Machine-learning estimates for known or invented materials (not calculations).

We ran ML-RPBE on the (110) surface of AuSbTe [P213] and found that its γ_surf is 0.16 J m-2. When the (010) surface of Ti2TaB4 [Imm2] is calculated with ML-r2SCAN, the γ_surf is 3.41 J m-2. When PtAuTeO6 (1 1 0) [C2/c] is calculated with ML-r2SCAN, the γ_surf is 0.85 J m-2. When the (110) surface of NbCuIn2 [P4/mmm] is calculated with ML-r2SCAN, the γ_surf is 1.31 J m-2. When the (231) surface of Sn4S5 [I4/m] is calculated with ML-r2SCAN+rVV10, the γ_surf is 0.29 J m-2. We ran ML-r2SCAN+rVV10 on Pb18Ti5WO36 (1 1 -2) [Cm] and found that its γ_surf is 0.67 J m-2. When AcS (10-11) [P-6m2] is calculated with ML-LDA, the γ_surf is 0.87 J m-2. We ran ML-PBEsol on SrCaPd3PtSn2In2 (0 0 1) [Pm] and found that its γ_surf is 0.92 J m-2. We ran ML-r2SCAN on Sr4Y2N (1 0 1) [I41/amd] and found that its γ_surf is 0.51 J m-2. We ran ML-r2SCAN on Mg11InTe8S4 (0 1 0) [P1] and found that its γ_surf is 0.41 J m-2. We ran ML-r2SCAN+rVV10 on the (301) surface of RbSn2Br5 [I4/mcm] and found that its γ_surf is 0.23 J m-2. When Na5InCl8 (1 0 0) [Cmmm] is calculated with ML-r2SCAN+rVV10, the γ_surf is 0.26 J m-2.